Within ML-r2SCAN, pyrochlore Gd2O7Sn2 is found to have an orientation-averaged linear expansion coefficient α(300 K) of 8.0 ppm/K.
Ag5F2IO (space group Cmme, No. 67) was studied in ML-r2SCAN+rVV10, where its effective mass of a hole (m*h) equals 0.93 m0.
Within ML-r2SCAN+rVV10 with HSE06 band edges, the α-cristobalite-type SiO2(001)/La(001) interface is found to have an electron Schottky barrier of 2.37 eV.
Within ML-r2SCAN+rVV10, fcc Cu(111) deposited on hexagonal K3As(0001) (remark: this method failed a lab check) is found to have a work of separation of 0.74 J m-2.
Within ML-r2SCAN with HSE06 band edges, a Br_Se center in silver aluminum selenide (AgAlSe2) (space group I-42d, No. 122) (remark: further charges may be stable) is found to have an E(0/+1) - E_VBM of 2.28 eV.
Within ML-PBEsol, calcium titanium nitride (CaTi4N5) (space group Immm, No. 71) is found to have a bulk resistivity at room temperature of 47 uOhm cm.
B2CoO6Pt2(010) surface (space group P21/c, No. 14) was studied in ML-r2SCAN+U, where its surface energy γ equals 0.89 J m-2.
Zr4Ga8Co5Pd5 intermetallic (space group Fmmm, No. 69) was studied in ML-r2SCAN, where its formation energy per atom equals -0.51 eV atom⁻¹.
Within ML-r2SCAN on a learned potential's paths, interstitial Mg (Mg_i) diffusion in magnesium zirconium sulfide (MgZrS3) (space group R3c, No. 161) (ion charge: 2, path: the easiest) is found to have an E_mig of 1.31 eV.
CaY2Au intermetallic (space group Cmcm, No. 63) was studied in ML-r2SCAN, where its bulk elastic modulus equals 43.8 GPa.
amorphous 42.9Ta2O5–44.3HfO2–12.9SiO2 (mol%) was studied in ML-r2SCAN (remark: a learned potential made the glass), where its static relative permittivity equals 16.0.
InNa2S4Sb (space group R-3m, No. 166) (at T = 300 K) was studied in ML-r2SCAN, where its kL (no isotope scattering) equals 1.50 W m⁻¹ K⁻¹.
gallium telluride (Ga2Te3) (space group I41md, No. 109) was studied in ML-r2SCAN and r2SCAN+rVV10, where its ion-clamped dielectric constant equals 7.18.
Within ML-r2SCAN, the (011) surface plane of manganese palladium boride (MnPdB) (space group Ima2, No. 46) is found to have a surface energy γ of 1.78 J m-2.
aluminum copper oxide (Al3CuO) (space group Pm-3m, No. 221) was studied in ML-r2SCAN, where its bulk elastic modulus equals 130 GPa.
GaAs0.875P0.125/Ge on GaAs(001) was studied in ML-HSE06+SOC (remark: this method failed a lab check), where its barrier height for electrons going from GaAs0.875P0.125 to Ge equals -0.07 eV.
Au3In on Ge(111) was studied in ML-r2SCAN with HSE06 band edges (remark: this method failed a lab check), where its electron Schottky barrier equals 0.71 eV.
Within ML-r2SCAN, amorphous SiO2/HfO2 with an oxide layer of 75% Mo and 25% U (remark: a learned potential made the glass; this method failed a lab check; the HfO2 is largely crystalline) is found to have a threshold-voltage change (ΔVTH) of -0.240 V.
amorphous In65Ge25Ga10 oxide was studied in ML-r2SCAN+rVV10 (remark: a learned potential made the glass), where its density equals 6.15 g/cm³.
Within an ML model of the study of a defect (r2SCAN+rVV10, against HSE06's band edges, with one trapped carrier's self-interaction removed), Cu on Cd's site in MgCd3Te4 (space group Amm2) (remark: further charges may be stable) is found to have a formation energy of the defect with the Fermi level at mid-gap, under growth conditions that favour it of 0.35 eV.
C2NTi8(100) surface (space group C2/m, No. 12) was studied in ML-r2SCAN, where its work function Φ equals 3.84 eV.
Er4Rh3Pd9 intermetallic (space group Pm-3m, No. 221) was studied in ML-r2SCAN (remark: 4f levels left out), where its predicted band gap equals 0.00 eV.
Within ML-HSE06, Ca4Rh2Ag intermetallic (space group I4/mmm, No. 139) is found to have a predicted band gap of 0.00 eV.
Within ML-r2SCAN, Pd4Sn3 (space group I4/mmm) is found to have a Drude plasma energy ħΩ_p of 5.67 eV.